Machine-learning estimates, not calculations

- cubic YNi2(100)/cubic CsPbF3(110): surrogate r2SCAN+rVV10 (remark: this method failed a lab check: work of separation) work of separation 1.12 J/m²
- cubic YSe(100)/orthorhombic PbBr2(001): surrogate r2SCAN+rVV10 (remark: this method failed a lab check: work of separation) work of separation 0.61 J/m²
- cubic Au(110)/trigonal Ag2BaS2(10-11): surrogate r2SCAN+rVV10 (remark: this method failed a lab check: work of separation) work of separation 1.25 J/m²
- cubic Ag(100)/orthorhombic V2C(010): surrogate r2SCAN+rVV10 work of separation 2.5 J/m²
- hexagonal VB2(10-12)/rhombohedral Ni3S2(21-31): surrogate r2SCAN+rVV10 work of separation 2.45 J/m²
- Pm-3m SmRh(110) on Pm-3m TiRe(111): surrogate r2SCAN+rVV10 work of separation 3.71 J/m²
- cubic Rh2P(110)/hexagonal LiO(11-20): surrogate r2SCAN+rVV10 (remark: this method failed a lab check: work of separation) work of separation 2.02 J/m²
- TaN(10-11) [P-62m]/cubic LaCd(110): surrogate r2SCAN+rVV10 work of separation 2.77 J/m²
- tetragonal AgLaOS(001)/orthorhombic LaOS(201): surrogate r2SCAN+rVV10 work of separation 0.98 J/m²
- cubic CoSi(111)/cubic LaRh2(111): surrogate r2SCAN+rVV10 work of separation 3.69 J/m²
- tetragonal SrGa4(103)/orthorhombic VB(111): surrogate r2SCAN+rVV10 work of separation 2.43 J/m²
- cubic Ir(111)/cubic V3Sb(100): surrogate r2SCAN+rVV10 work of separation 4.75 J/m²